Predictions of a model fitted to DFT for real and hypothetical materials (not calculations):

[ML-r²SCAN+rVV10 with HSE06 band edges] hexagonal Nb4AlC3 (0001)/orthorhombic GeSe (100) stack (remark: this method failed a lab check): Schottky barrier height for electrons = 0.20 eV